Surrogate-model predictions

Calculations on a vacancy of C next to interstitial Cu in 4H-SiC with surrogate HSE06 yield a complex binding energy for total charge +1 of 2.08 eV.